Machine-learning estimates, not calculations

## P63mc MoN(11-20)/P-6m2 WC(11-20)
ML-predicted r2SCAN+rVV10 results
work of separation: 5.74 J/m²

## C2/m TaTe2(20-1)/P63/mmc CaIn2P2(0001)
ML-predicted r2SCAN+rVV10 results
remark: this method failed a lab check: work of separation
work of separation: 0.98 J/m²

## Ga(010)/YVO4(110) interface
ML-predicted r2SCAN+rVV10 results
remark: this method failed a lab check: a work of adhesion's change between two substrates
work of separation: 0.61 J/m²

## P-3m1 Ta2C(01-11)/F-43m TmNiSb(110)
ML-predicted r2SCAN+rVV10 results
remark: this method failed a lab check: work of separation
work of separation: 2.69 J/m²

## P6/mmm NbAu2(10-11)/Pa-3 MgTe2(110)
ML-predicted r2SCAN+rVV10 results
remark: this method failed a lab check: work of separation
work of separation: 1.59 J/m²

## Pm-3m PaIr3(100)/P-3m1 Co2AlSi2(0001)
ML-predicted r2SCAN+rVV10 results
work of separation: 4.71 J/m²

## Pnma Ru2Si(001)/Cmce CoGe2(201)
ML-predicted r2SCAN+rVV10 results
work of separation: 3.36 J/m²

## Be(0001) on B-ended VB2(0001) (aluminium diboride structure)
ML-predicted r2SCAN+rVV10 results
remark: this method has passed no lab check, and failed one on pairs that react
work of separation: 3.27 J/m²